# Learned estimates of DFT results for possibly hypothetical materials

- amorphous Nb0.6Ge0.4O2.3 on monolayer WS2: ML-r2SCAN with hybrid band edges (remark: a learned potential made the glass; this method failed a lab check) electron barrier 0.29 eV
- (110)-oriented Mg₂Fe surface (I4/mcm): ML-DFT (r2SCAN) work function 3.59 eV